Estimates, from a fitted model

# ML-estimated bulk modulus [GPa]; ML-estimated thermal conductivity [W m⁻¹ K⁻¹]; ML-estimated temperature of fusion [K]
F-43m MgSe0.98O0.02 is 55 9 1807
Bi5B11O24 is 40.0 2.9 1003
CeO2Rh2N is 192 6.3 1754
TiCl2.25Br0.75 is 13.4 1.3 726
AgGe is 80 29 695
Ta0.81Co0.98Ni0.02Sb is 153 3.5 1621
Zn0.95Be0.05O is 143 18 1990
Zr2.86N3.5O0.5 is 220 5.6 2647
FeCoCa2O3Te is 77 2.5 1655
AlFeGe2 is 116 7.1 1037
YZn2Bi2 is 51 2.3 1074
AlCl2 is 10.1 2.6 454
Ca3Ge2O7 is 84 3.1 1744
Ru2As is 219 5.9 1643
CrRhNi is 199 29 1642
MgTe0.33Se0.67 is 47.8 4.6 1550
AsAlO3 is 51 7.3 1097
Ni3Se2Tl is 60 11 1026
Co4C is 220 16 1375
ZrMn2Al20 is 99 19 1215
Sn2NiZr6 is 110 11 1924
Ca2TiSi0.1Ge0.9O6 is 181 3.6 1902
YGeCl7 is 12.8 1.2 511
Fe0.75Mg0.6In0.15Al1.5O4 is 187 6.4 1923
P42/mnm TiAg2F6 is 42.0 0.80 729
Pr3BO6 is 137 2.3 2094
Ba3Ge is 16.9 0.53 1005
Li1.5Rb1.5SrLaZnSi6O17 is 67 1.5 1466
Nb0.8Zr0.2Fe1.392Te3 is 38.9 1.3 1247
AlPSb6Se13 is 27.9 0.59 831
Ca3O is 31.9 47 1340
Sm2Fe2W2CoO11 is 146 2.3 1602